Machine-learning estimates, not calculations

According to ML-predicted r2SCAN+rVV10, MnTe(10-10) [P6_3/mmc] deposited on Zn2V2O7(111) [C2/m] has a work of separation W_sep of 0.9 J/m².
At the ML-predicted r2SCAN+rVV10 level, Ti2InN(0001) [P6_3/mmc] deposited on Bi2SiO5(100) [Cmc2_1] (remark: this method failed a lab check: work of separation) shows a work of separation W_sep of 5.1 J/m².
According to ML-predicted r2SCAN+rVV10, ZrTe5(010) [Cmcm] deposited on NbSi2(10-11) [P6_222] has a work of separation W_sep of 1.1 J/m².
According to ML-predicted r2SCAN+rVV10, P-6m2 LiPd(10-10) on Pmmn Cu3Sn(021) has a work of separation W_sep of 3 J/m².
At the ML-predicted r2SCAN+rVV10 level, Ta5Ge3(110) [I4/mcm] deposited on HfSe3(001) [P2_1/m] (remark: this method failed a lab check: work of separation) shows a work of separation W_sep of 1.9 J/m².
According to ML-predicted r2SCAN+rVV10, PdSb2(100) [Pa-3] deposited on Al2O3(100) [C2/m] (remark: this method failed a lab check: work of separation) has a work of separation W_sep of 0.3 J/m².
According to ML-predicted r2SCAN+rVV10, NdZn(111) [Pm-3m] deposited on FePt(001) [P4/mmm] has a work of separation W_sep of 3.7 J/m².
According to ML-predicted r2SCAN+rVV10, RbLaSe2(10-14) [R-3m] deposited on CoSb3(110) [Im-3] has a work of separation W_sep of 0.8 J/m².
At the ML-predicted r2SCAN+rVV10 level, BN(110) [F-43m] deposited on RuSb2(110) [Pnnm] shows a work of separation W_sep of 0.6 J/m².
According to ML-predicted r2SCAN+rVV10, V3B4(112) [Immm] deposited on TiSi2(010) [Fddd] has a work of separation W_sep of 3.6 J/m².
At the ML-predicted r2SCAN+rVV10 level, Al(100) [Fm-3m] deposited on ScTe(10-13) [P6_3/mmc] shows a work of separation W_sep of 1.7 J/m².
At the ML-predicted r2SCAN+rVV10 level, ZnSnSb2(110) [I-42d] deposited on ScAuSn(110) [F-43m] shows a work of separation W_sep of 2 J/m².